Surrogate-model predictions

crystal	theory	remark	result
orthorhombic YGe3(010) deposited on hexagonal Pt2Ge(10-10)	surrogate r²SCAN+rVV10	-	interface separation energy 3.34 J/m²
Hf(0001) on top of Ti-terminated tetragonal perovskite-type PbTiO3(100)	surrogate r²SCAN+rVV10	this method failed a lab check: a work of adhesion's change between two substrates	work of interfacial separation per unit area 3.11 J/m²
orthorhombic InVO4(010) deposited on orthorhombic SrY2O4(100)	surrogate r²SCAN+rVV10	-	interface separation energy 0.8 J/m²
Sn(100) on top of rhombohedral perovskite-type LaAlO3(11−20)	surrogate r²SCAN+rVV10	this method failed a lab check: a work of adhesion's change between two substrates	work of interfacial separation per unit area 0.67 J/m²
Ta(110) on top of fluorite-type PbF2(110)	surrogate r²SCAN+rVV10	this method failed a lab check: a work of adhesion's change between two substrates	work of interfacial separation per unit area 1.6 J/m²
Pt(111) on top of berlinite-type AlPO4(10−12)	surrogate r²SCAN+rVV10	this method failed a lab check: a work of adhesion's change between two substrates	work of interfacial separation per unit area 0.72 J/m²
cubic Co(111) deposited on rhombohedral MgPSe3(0001)	surrogate r²SCAN+rVV10	this method failed a lab check: work of separation	interface separation energy 1.42 J/m²
tetragonal Ta2B(001) deposited on cubic LiCl(100)	surrogate r²SCAN+rVV10	this method failed a lab check: work of separation	interface separation energy 0.4 J/m²
Cu(001) on top of fluorite-type CeO2(110)	surrogate r²SCAN+rVV10	this method failed a lab check: a work of adhesion's change between two substrates	work of interfacial separation per unit area 1.3 J/m²
cubic C(110) deposited on orthorhombic YF3(101)	surrogate r²SCAN+rVV10	-	interface separation energy 0.36 J/m²
orthorhombic LaScO3(001) deposited on orthorhombic AgCuS(010)	surrogate r²SCAN+rVV10	-	interface separation energy 0.88 J/m²
cubic Ir(111) deposited on orthorhombic BeO2H2(101)	surrogate r²SCAN+rVV10	this method failed a lab check: work of separation	interface separation energy 0.69 J/m²
TiN(001) on Cu2O(111) (cuprite structure)	surrogate r²SCAN+rVV10	this method failed a lab check: a work of adhesion's change between two substrates	work of interfacial separation per unit area 1.47 J/m²
cubic YbIn(100) deposited on hexagonal WC(11-20)	surrogate r²SCAN+rVV10	-	interface separation energy 2.68 J/m²
cubic PrPt2(111) deposited on tetragonal MgF2(101)	surrogate r²SCAN+rVV10	this method failed a lab check: work of separation	interface separation energy 1.1 J/m²
Mo(110) on top of Co2Si-type Ni2Si(101)	surrogate r²SCAN+rVV10	this method has passed no lab check, and failed one on pairs that react	work of interfacial separation per unit area 4.64 J/m²